Learned estimates of DFT results for materials that may not exist (not calculations).

Calculations on Au3In on AlAs(110) with ML-DFT-r2SCAN yield an energy per unit interface area of 0.55 J/m^2.

Calculations on Sr2Mg(OH)6 [P21/c] with ML-DFT-HSE06 yield an electronic dielectric constant of 2.72.

Calculations on a C substitutional on P in Sc₂Ba₃P₄ [C2/c] with ML-r2SCAN+rVV10 with HSE06 band edges (remark: further charges may be stable) yield a (0/−) defect level above the top of the valence band of 0.75 eV.

Calculations on 1L-ZrS₂/TiS₂ with ML-r2SCAN+rVV10 with HSE06 band edges (remark: this method failed a lab check) yield an n-type SBH of 0.86 eV.

Calculations on MoCeO₆ [I4/m] with ML-HSE06, on the structure from r2SCAN+U yield an electronic dielectric constant of 4.14.

Calculations on a dilute Cu solute in A15 tungsten with ML-DFT-r2SCAN yield an enthalpy of solution from the pure element of 1.23 eV.

With ML-r2SCAN+rVV10, we obtain for AlPHCl [P-3m1] a bulk modulus of 23.6 GPa.

With ML-DFT-r2SCAN, we obtain for Y₂Al₃Fe₁₀Si₈Rh₂ [P4mm] a bulk modulus of 142 GPa.

Calculations on AlNaRb₂F₆ [Fm-3m] with ML-DFT-r2SCAN yield a formation enthalpy of -3.46 eV atom⁻¹.

Calculations on the (010) surface of SnIr3O8 [Immm] with ML-RPBE yield an E_ads of CO (RPBE) of -1.46 eV.

Calculations on CuAu (101) bonded to HfSi₂ (101) (C49 structure) with ML-r2SCAN+rVV10 (remark: this method failed a lab check) yield an interfacial cleavage energy of 2.62 J/m^2.

With ML-DFT-r2SCAN, we obtain for Mo₀.₅Zr₀.₃₄Co₀.₁₆ glass (remark: a learned potential made the glass) a material density of 8.42 g/cm³.

Calculations on Be₈Ti₅Ge₃ (100) [Pm-3m] with ML-DFT-r2SCAN yield a vacuum work function of 4.21 eV.

Calculations on GaRhTi₂ [P4/mmm] with ML-DFT-r2SCAN yield a formation enthalpy of -0.63 eV atom⁻¹.

With ML-r2SCAN+rVV10 with HSE06 band edges, we obtain for ZrO₂ (001) (P4₂/nmc)/CdCN₂ (01-12) (R-3m) a valence band step from CdCN₂ to ZrO₂ of -2.05 eV.

Calculations on Al₀.₈₃Si₀.₁₇Ox glass with ML-DFT-r2SCAN (remark: a learned potential made the glass) yield a static dielectric constant of 7.7.

Calculations on BiCrO3 [Pnma] with ML-r2SCAN+U, with HSE06's ε∞ yield a total (electronic + ionic) dielectric constant of 72.

Calculations on an As-on-Al antisite defect in AlLi₃As₂ [I-42d] with ML-DFT-HSE06 (remark: further charges may be stable) yield a (0/−) defect level above the top of the valence band of 1.74 eV.

Calculations on P63/mmc Sc2O2S(0001) on Cmce CoGe2(110) with ML-r2SCAN+rVV10 (remark: this method failed a lab check) yield a work of separation (WoS) of 0.87 J/m^2.

Calculations on ZrVGePt₃ [P2₁/m] with ML-DFT-r2SCAN yield a bare plasma frequency ω_pl of 2.24 eV.

Calculations on Nb (110) (Im-3m) deposited on Sr₂TiO₄ (001) (I4/mmm) with ML-r2SCAN+rVV10 (remark: this method failed a lab check) yield a work of separation (WoS) of 1.38 J/m^2.

Calculations on Cuᵢ migration in AgCuRhMg [F-43m] (path: the easiest) with ML-r2SCAN on a learned potential's paths yield a barrier height for migration of 0.22 eV.

With ML-r2SCAN+rVV10 with HSE06 band edges, we obtain for a film of Li (110) (Im-3m) on Hf₂N₂S (0001) (P-3m1) (remark: this method failed a lab check) an n-type SBH of -0.21 eV.

Calculations on Ba₆CuK₃ [R-3] with ML-DFT-r2SCAN yield a predicted E_gap of 0.00 eV.

With ML-DFT-r2SCAN, we obtain for amorphous Si71B22Al7 oxynitride with 62% N (remark: a learned potential made the glass) a static dielectric constant of 6.50.

Calculations on Cu₂V₃Ge₃ (191) [Cmcm] with ML-DFT-r2SCAN yield a N adsorption energy (r2SCAN) of -1.21 eV.

With ML-r2SCAN+rVV10, we obtain for Te₀.₆₈Se₀.₁₇Ge₀.₁₅ glass (remark: a learned potential made the glass) a formation energy of 0.04 eV atom⁻¹.

Calculations on I-42d AgAlS2(101) on R3m BaTiO3(11-20) with ML-r2SCAN+rVV10 (remark: this method failed a lab check) yield a work of separation (WoS) of 1.25 J/m^2.

With ML-DFT-r2SCAN, we obtain for W₀.₇₆B₀.₂₄Ox glass (remark: a learned potential made the glass) a static dielectric constant of 9.9.

Calculations on Bi₀.₆As₀.₁₈Sb₀.₁₁In₀.₁₁ glass with ML-r2SCAN+rVV10 (remark: a learned potential made the glass) yield a material density of 7.37 g/cm³.

With ML-r2SCAN+rVV10, we obtain for V₂MgSe₃ [P-6m2] a bulk modulus of 78 GPa.

Calculations on PbZrO₃/NaNbO₃ on KTaO₃(001) with an ML model of a dielectric-dependent hybrid + SOC (remark: this method failed a lab check) yield a conduction band step from PbZrO₃ to NaNbO₃ of -0.73 eV.